Surrogate-model predictions

compound & theory & remark & result \\
\hline
bcc Ta(110) on a rutile CoF2(100) substrate & surrogate r2SCAN+rVV10 & this method failed a lab check: work of separation & interface separation energy 2.75 J m⁻² \\
orthorhombic AuSn4(001) on an orthorhombic ZrTe5(010) substrate & surrogate r2SCAN+rVV10 & - & interface separation energy 0.34 J m⁻² \\
hexagonal NiSb(10-11) on a fcc Al(110) substrate & surrogate r2SCAN+rVV10 & - & interface separation energy 2.56 J m⁻² \\
body-centered tetragonal In(110) on a tetragonal ZnF2(110) substrate & surrogate r2SCAN+rVV10 & this method failed a lab check: work of separation & interface separation energy 0.49 J m⁻² \\
P-421c Pd4S(001) on Fm-3m ZrC(100) & surrogate r2SCAN+rVV10 & - & interface separation energy 3.14 J m⁻² \\
orthorhombic LaFeO3(110) on a palmierite-type Ba3V2O8(0001) substrate & surrogate r2SCAN+rVV10 & - & interface separation energy 1.06 J m⁻² \\
bcc Li(100) on a cubic LaMg2(110) substrate & surrogate r2SCAN+rVV10 & - & interface separation energy 1.28 J m⁻² \\
cubic LaPd3(111) on an AlB2-type ThNi2(10-11) substrate & surrogate r2SCAN+rVV10 & - & interface separation energy 2.66 J m⁻² \\
Pm-3n V3Ge(100) on P42/mnm MnF2(110) & surrogate r2SCAN+rVV10 & this method failed a lab check: work of separation & interface separation energy 1.79 J m⁻² \\
hexagonal Pt2Ge(11-21) on a hexagonal WN(0001) substrate & surrogate r2SCAN+rVV10 & - & interface separation energy 4.58 J m⁻² \\
I41/amd YSi2(001) on P63/mmc MoSe2(0001) & surrogate r2SCAN+rVV10 & this method failed a lab check: work of separation & interface separation energy 0.38 J m⁻² \\
orthorhombic Rb2P3(001) on a trigonal CaMg2N2(0001) substrate & surrogate r2SCAN+rVV10 & - & interface separation energy 0.24 J m⁻² \\
Fd-3m YPt2(110) on Fm-3m YH2(110) & surrogate r2SCAN+rVV10 & - & interface separation energy 2.73 J m⁻² \\
cubic LaSn3(100) on a cubic MgTe2(100) substrate & surrogate r2SCAN+rVV10 & this method failed a lab check: work of separation & interface separation energy 1.22 J m⁻² \\
C2/m Ni3Sn4(100) on Pna21 ZnSiN2(010) & surrogate r2SCAN+rVV10 & this method failed a lab check: work of separation & interface separation energy 2.11 J m⁻² \\
bcc Ta(110) on an α-V2C(110) substrate & surrogate r2SCAN+rVV10 & - & interface separation energy 4.54 J m⁻² \\
tetragonal Y2BiO2(001) on a fcc Al(110) substrate & surrogate r2SCAN+rVV10 & - & interface separation energy 2.05 J m⁻² \\
hexagonal AuSn(10-10) on an orthorhombic InGaN2(110) [wurtzite (10-10)] substrate & surrogate r2SCAN+rVV10 & this method failed a lab check: work of separation & interface separation energy 1.57 J m⁻² \\
Pm-3m YAg(111) on Im-3m V(100) & surrogate r2SCAN+rVV10 & - & interface separation energy 2.76 J m⁻² \\
cubic Lu2Ti2O7(100) on a pyrochlore Gd2Ti2O7(100) substrate & surrogate r2SCAN+rVV10 & - & interface separation energy 1.66 J m⁻² \\
I4/mcm Ta2B(001) on Fm-3m LiH(100) & surrogate r2SCAN+rVV10 & this method failed a lab check: work of separation & interface separation energy 1.55 J m⁻² \\
B27-TiB(001) on a monoclinic Sc2Si2O7(010) substrate & surrogate r2SCAN+rVV10 & this method failed a lab check: work of separation & interface separation energy 2.2 J m⁻² \\
hexagonal Re(10-10) on a fcc Pd(100) substrate & surrogate r2SCAN+rVV10 & - & interface separation energy 5.06 J m⁻² \\
cubic ZrN(100) on a cubic Mo3Ga(100) substrate & surrogate r2SCAN+rVV10 & - & interface separation energy 2.98 J m⁻² \\
tetragonal Sr2TiO4(110) on a half-Heusler LiZnP(110) substrate & surrogate r2SCAN+rVV10 & - & interface separation energy 0.76 J m⁻² \\
rhombohedral PdCoO2(01-15) on a zircon-type HfSiO4(110) substrate & surrogate r2SCAN+rVV10 & this method failed a lab check: work of separation & interface separation energy 1.04 J m⁻² \\
fcc Co(111) on a bcc K(100) substrate & surrogate r2SCAN+rVV10 & - & interface separation energy 1.15 J m⁻² \\
orthorhombic Ti3B4(001) on a B2 TiRe(100) substrate & surrogate r2SCAN+rVV10 & - & interface separation energy 8.04 J m⁻² \\
tetragonal Ba2Nb5O9(001) on a tetragonal Ba2ZrO4(001) substrate & surrogate r2SCAN+rVV10 & this method failed a lab check: work of separation & interface separation energy 2.54 J m⁻² \\
Pd(111) on NbC(001) (rock salt structure) & surrogate r2SCAN+rVV10 & this method has passed no lab check, and failed one on pairs that react & work of interfacial separation per unit area 3.18 J m⁻² \\
rock-salt MgO(100) on a tetragonal CdSnAs2(110) substrate & surrogate r2SCAN+rVV10 & - & interface separation energy 0.35 J m⁻² \\
rhombohedral Zr3O(10-11) on a C15 YNi2(100) substrate & surrogate r2SCAN+rVV10 & - & interface separation energy 3.39 J m⁻² \\